ML-r²SCAN predicts that SrAgZn2 (Pmn21) has a bulk modulus of 47.0 GPa.
ML-r²SCAN+rVV10 gives glassy HfO2-SiO2-Nb2O5 (25 mol% SiO2 and 4.2 mol% Nb2O5, balance HfO2) (remark: a learned potential made the glass) a density of 7.20 g/cm³.
an ML model of a dielectric-dependent hybrid+SOC predicts that BaxPb1−xHfO3 (x = 0.5)/BaSnxGe1−xO3 (x = 0.25) (substrate: BaTi0.25Ge0.75O3(001)) (remark: this method failed a lab check) has a hole barrier from the first layer into the second of 0.59 eV.
ML-r²SCAN+rVV10 predicts that SbAs3Se4Br4 (P-3m1) has an estimated band gap of 1.06 eV.
ML-r²SCAN gives the (001) surface of C6H3O4N2Cl (C2/c) a surface energy of 0.08 J/m².
ML-HSE06+SOC gives InAs1−xSbx (x = 0.1875)/InAs0.1875P0.5Sb0.3125 (substrate: InAs0.875Sb0.125(001)) (remark: this method failed a lab check) an electron barrier from the first layer into the second of 0.29 eV.
ML-HSE06 predicts that glassy Si0.62Al0.23Ta0.15OxNy (N/(N+O) = 0.38) (remark: a learned potential made the glass) has an estimated gap with tail states of 3.59 eV.
ML-r²SCAN+rVV10 with HSE06 band edges gives cubic ZnTe(111)B covered by orthorhombic Rb2S3(110) a valence offset (film less substrate) of -0.50 eV.